Estimated by a model fitted to DFT

ML-predicted HSE predicts that migration of the La interstitial in ZnS in F4̄3m (zinc-blende, 3+ charge state) has a migration barrier of 1.33 eV.

ML-r²SCAN gives migration of the Ta interstitial in Ga₂O₃ in C2/m (β-phase, 2+ charge state) a migration barrier of 1.13 eV.

estimated r²SCAN gives the Sr–vacancy pair moving on the Ru sublattice in Ru in P6₃/mmc (hcp) a migration barrier of 2.67 eV.

ML-estimated HSE gives the Ta–vacancy pair moving on the Ti sublattice in TiO₂ in P4₂/mnm (rutile, 3- charge state) a migration barrier of 2.46 eV.

ML-estimated r²SCAN gives the Mg–vacancy pair moving on the C sublattice in SiC in F4̄3m (3C, 2- charge state) a migration barrier of 4.99 eV.

surrogate HSE predicts that Be migration by the interstitial mechanism in ZnTe in F-43m (zinc-blende, charge 0) has a migration barrier of 0.66 eV.

ML-estimated HSE predicts that Br migration by the interstitial mechanism in WS2 in P63/mmc (bulk 2H, charge +1) has a migration barrier of 0.77 eV.

estimated HSE gives migration of the W interstitial in Y₃Al₅O₁₂ in Ia3̄d (garnet, 3+ charge state) a migration barrier of 1.68 eV.

estimated r²SCAN predicts that Li migration by the vacancy mechanism in TiSi2 in Fddd (C54, on Si's site, paired with a vacancy of Si) has a migration barrier of 1.09 eV.

surrogate HSE gives S migration by the vacancy mechanism in SnO2 in P42/mnm (rutile, on O's site, paired with a vacancy of O, charge 0) a migration barrier of 3.16 eV.

estimated r²SCAN gives the Sr–vacancy pair moving on the In sublattice in InP in F4̄3m (zinc-blende, 4- charge state) a migration barrier of 2 eV.

ML-r²SCAN predicts that migration of the Ta interstitial in Ge in Fd3̄m (diamond-cubic, 2+ charge state) has a migration barrier of 1.66 eV.

ML-r²SCAN predicts that the Se–vacancy pair moving on the O sublattice in HfO₂ in P2₁/c (monoclinic, neutral charge state) has a migration barrier of 3.11 eV.

ML-r²SCAN predicts that the Mo–vacancy pair moving on the Si sublattice in CoSi₂ in Fm3̄m (fluorite-type) has a migration barrier of 2.15 eV.

surrogate r²SCAN predicts that migration of the Ag interstitial in ZrO₂ in P4₂/nmc (tetragonal, 1+ charge state) has a migration barrier of 1.64 eV.

surrogate r²SCAN predicts that Mn migration by the interstitial mechanism in SnO in P4/nmm (tetragonal, charge +3) has a migration barrier of 0.77 eV.